formula  space group  case  theory  antisite pair formation energy (nearby sites) [eV]
CaPd2Zn3  P6/mmm  Pd and Ca on each other's sites, charge: 0  ML-DFT-r2SCAN  2.36